Machine-learning estimates for known or invented materials (not first-principles results).

When KTaW5S12 [Pm] is calculated with ML-r2SCAN+rVV10, the estimated band gap is 1.53 eV.
We ran ML-HSE06 on the (01-12) facet of SrZn(SeO<sub>4</sub>)<sub>2</sub> [R-3] (from the bulk band edges) and found that its ionization potential is 9.30 eV.
We ran ML-r2SCAN with hybrid band edges on amorphous Hf0.6Sc0.4O1.8 on InAs (remark: a learned potential made the glass; this method failed a lab check) and found that its electron tunneling barrier is 3.41 eV.
When the (0001) facet of Ti<sub>6</sub>WO<sub>3</sub> [P6<sub>3</sub>/mmc] is calculated with ML-r2SCAN, the work function φ is 4.45 eV.
When the (1 0 0) facet of SrCu<sub>2</sub>Sb<sub>2</sub> [P4/nmm] is calculated with ML-r2SCAN, the work function φ is 4.01 eV.
When K<sub>3</sub>SnF<sub>7</sub> [Imma] is calculated with ML-r2SCAN+rVV10, the bulk modulus is 32.6 GPa.
We ran ML-r2SCAN on Fe<sub>19</sub>As<sub>10</sub> [P4] and found that its bulk modulus is 103 GPa.
When a neutral O-site vacancy in Ni<sub>3</sub>NbO<sub>6</sub> [R-3] (at the O-rich extreme) is calculated with ML-r2SCAN+U, the defect formation enthalpy ΔH<sub>f</sub> is 2.16 eV.